Surrogate-model predictions for possibly hypothetical materials (not first-principles results):

- TaGaSr2O6 in I4/m, N-for-O substitution: ML-DD-RSH-CAM (remark: further charges may be stable) transition level above valence band (0/-1) 2.67 eV
- ordered AlSb0.5As0.5 in I-42d, Ti-for-Al substitution: ML-DD-RSH-CAM (remark: further charges may be stable) transition level above valence band (0/-1) 1.33 eV
- Zn2SnSe4 in I-4, Cu on Zn's site: ML-r2SCAN+rVV10 with HSE06 band edges (remark: further charges may be stable) transition level above valence band (0/-1) 0.75 eV
- MgCdTe2 in P3m1, N on Te's site: ML-r2SCAN+rVV10 with HSE06 band edges (remark: further charges may be stable) transition level above valence band (0/-1) 0.17 eV